Crystal, Symmetry, Method, Result
monoclinic Ca2Ir2Al3Y, Cm, ML-DFT-r2SCAN, ħω_p 3.7 eV
tetragonal LaZnIn3, I-4m2, ML-DFT-r2SCAN, ħω_p 3.5 eV
hexagonal GdThNb2V3Pt3, P63/mmc, ML-DFT-r2SCAN, ħω_p 2.6 eV
V4MoCu4, I4/m, ML-DFT-r2SCAN, ħω_p 3.0 eV
cubic HfMoTc2, Fm-3m, ML-DFT-r2SCAN, ħω_p 3.8 eV
orthorhombic La5PdAg2, Pbam, ML-DFT-r2SCAN, ħω_p 2.2 eV
orthorhombic CaPd5In2, Immm, ML-DFT-r2SCAN, ħω_p 4.6 eV
orthorhombic YCu3Zn2, Cmcm, ML-DFT-r2SCAN, ħω_p 4.6 eV
trigonal Sc3CuGa2, P-3m1, ML-DFT-r2SCAN, ħω_p 2.9 eV
BaSnSb, Immm, ML-r2SCAN+rVV10, ħω_p 3.6 eV
Ti3GaC2 MAX phase, -, "ML-r2SCAN, from the Fermi surface", average plasma frequency 3.6 eV
monoclinic Sr3Pt2Sn3, C2/m, ML-DFT-r2SCAN, ħω_p 3.6 eV
tetragonal Nb6MnCu, I4/mmm, ML-DFT-r2SCAN, ħω_p 4.2 eV
monoclinic La3Pd7Sc4, C2/m, ML-DFT-r2SCAN, ħω_p 2.5 eV
tetragonal Ti39Te13O8, P42/mmc, ML-DFT-r2SCAN, ħω_p 1.9 eV
cubic Mg3Ta9Ag6Au8, Pm-3m, ML-DFT-r2SCAN, ħω_p 3.5 eV
monoclinic Ce2Ho4AuS5, C2/m, ML-r2SCAN+rVV10, ħω_p 2.4 eV
ScCr2Zn, C2/m, ML-DFT-r2SCAN, ħω_p 2.3 eV
tetragonal Ti2SiP3, P-4m2, ML-DFT-r2SCAN, ħω_p 3.7 eV
tetragonal Fe2RhAu, P4/mmm, ML-DFT-r2SCAN, ħω_p 6.0 eV
monoclinic V5Cu6NiPtRh3, Pm, ML-DFT-r2SCAN, ħω_p 2.3 eV
orthorhombic Y4IrSe3, Cmmm, ML-DFT-r2SCAN, ħω_p 2.6 eV
monoclinic Li2Co6NiPt4Rh, C2, ML-DFT-r2SCAN, ħω_p 4.5 eV
rhombohedral AgMn3(CO3)4, R32, ML-r2SCAN+U, ħω_p 0.9 eV
tetragonal MnCuAu, I4mm, ML-DFT-r2SCAN, ħω_p 6.8 eV
monoclinic Ni15Ir5Ru4Rh16, C2/m, ML-DFT-r2SCAN, ħω_p 3.7 eV
orthorhombic Y2Ni3Sn5, Cmc21, ML-DFT-r2SCAN, ħω_p 2.8 eV
tetragonal Ho2Ti2Zn17Pd17, P4/mmm, ML-DFT-r2SCAN, ħω_p 3.5 eV
rhombohedral Fe3Zn2Ga3, R3m, ML-DFT-r2SCAN, ħω_p 3.6 eV
orthorhombic Hf2VC3, Immm, ML-DFT-r2SCAN, ħω_p 4.0 eV
orthorhombic Co5Ti5Si6, Amm2, ML-DFT-r2SCAN, ħω_p 1.7 eV
cubic Pt6InSn, Fm-3m, ML-DFT-r2SCAN, ħω_p 3.1 eV